# Output of a DFT surrogate (not simulated directly)

[ML-r2SCAN, quasi-harmonic to first order] orthorhombic Al6ZnAu2 in No. 71: mean linear thermal expansion coefficient at room temperature from r2SCAN = 11.2 10⁻⁶/K
[ML-DFT (r2SCAN)] tetragonal Sn4Pb5 in No. 129: average linear thermal expansion coefficient at room temperature = 19.6 10⁻⁶/K
[ML-r2SCAN, quasi-harmonic to first order] La5CoAu2N in Cmc21: mean linear thermal expansion coefficient at room temperature from r2SCAN = 10.7 10⁻⁶/K
[ML-r2SCAN+rVV10, quasi-harmonic to first order] triclinic Bi8Sm13Li19O40 in No. 1: mean linear thermal expansion coefficient at room temperature from r2SCAN = 6.2 10⁻⁶/K
[ML-r2SCAN, quasi-harmonic to first order] tetragonal cadmium orthogermanate in No. 122: mean linear thermal expansion coefficient at room temperature from r2SCAN = 2.2 10⁻⁶/K
[ML-DFT (r2SCAN)] Gd6MoS12 in R-3: average linear thermal expansion coefficient at room temperature = 12.4 10⁻⁶/K
[ML-DFT (r2SCAN)] triclinic TlCs2Sb7 in No. 2: average linear thermal expansion coefficient at room temperature = 25.5 10⁻⁶/K
[ML-DFT (r2SCAN)] hexagonal manganese diboride in No. 191: average linear thermal expansion coefficient at room temperature = 8.2 10⁻⁶/K
[ML-r2SCAN, quasi-harmonic to first order] trigonal Al2ZnRh in No. 164: mean linear thermal expansion coefficient at room temperature from r2SCAN = 11.9 10⁻⁶/K
[ML-DFT (r2SCAN)] cubic InZrNi2 in No. 225: average linear thermal expansion coefficient at room temperature = 12.4 10⁻⁶/K
[ML-r2SCAN+rVV10] monoclinic Sc2Ge2P6S15 in No. 11: average linear thermal expansion coefficient at room temperature = 14.1 10⁻⁶/K
[ML-r2SCAN+U] rhombohedral NiFeScO4 in No. 166: average linear thermal expansion coefficient at room temperature = 5.8 10⁻⁶/K